Predictions of a model fitted to DFT for known or invented materials.

Formula & Space group & System & Method & Remark & Result \\
\hline
SmNi₂P₂Pt₂ & No. 6 & - & ML-r2SCAN & 4f levels left out & estimated energy gap 0.0 eV \\
a-Ge₀.₂₄Te₀.₁₆Se₀.₆ & - & - & an ML model of a learned potential & - & mass density 4.2 g/cm3 \\
Sc₆Nb₃Si₈Au₄ & No. 187 & - & ML-r²SCAN+rVV10 & - & B0 137 GPa \\
orthorhombic CsS(010) covered by trigonal Hf₂N₂S(0001), fit 2 & - & - & ML-r²SCAN+rVV10 with HSE06 band edges & - & VBM of Hf₂N₂S relative to CsS -0.3 eV \\
YGe₄BiS₄ & No. 187 & - & ML-r2SCAN & - & estimated energy gap 0.0 eV \\
PtNp₂S₄ & No. 43 & - & ML-r2SCAN & - & electron band mass 5 m_e \\
YNaO2 & P63/mmc & (10-10) surface & ML-r2SCAN & - & E_surf 1.0 J/m² \\
Ag(001)/B₂O₃(011̄1) (trigonal boria type) interface & - & - & ML-r²SCAN+rVV10 & this method failed a lab check & work of separation 0.3 J/m² \\
Ra₂ScNpO₆ & No. 225 & (Sc_Ra + Ra_Sc) defect complex, charge: 0 & ML-r2SCAN & - & ΔE for site exchange of a nearby atom pair 4.5 eV \\
TiTeF8 & I-4 & - & ML-r²SCAN+rVV10 & - & electron band mass 10 m_e \\
SmSc2Al3SnRu2 & C2 & - & ML-r²SCAN, from the Fermi surface & - & mean intraband plasma frequency 2.6 eV \\
film of Ta₃Sr on Al₂O₃ & - & - & ML-r2SCAN & a learned potential made the glass & unrelaxed W_sep 2.1 J/m² \\